Within ML-r2SCAN+rVV10, ZnPo (space group F-43m) (calculated at 300 K) is found to have a lattice thermal conductivity κ$_{pure}$ of isotopically pure material of 10.8 W m-1 K-1.

Within ML-r2SCAN+rVV10, B$_{2}$O$_{3}$ (space group I2$_{1}$3) (calculated at 300 K) is found to have a lattice thermal conductivity κ$_{pure}$ of isotopically pure material of 2.16 W m-1 K-1.